{"compound": "rhombohedral BaHf₃SnAu₂O₁₂", "space_group": "No. 167", "method": "ML-r2SCAN", "first-moment Debye temperature [K]": 643}
{"compound": "Pb3(VO4)2", "space_group": "C2/c", "method": "ML-r2SCAN", "first-moment Debye temperature [K]": 605}
{"compound": "rhombohedral W₆OBr₃Cl₇", "space_group": "No. 155", "method": "ML-r2SCAN", "first-moment Debye temperature [K]": 378}
{"compound": "trigonal silicon telluride (Si₂Te₃)", "space_group": "No. 162", "method": "ML-r²SCAN+rVV10", "first-moment Debye temperature [K]": 315}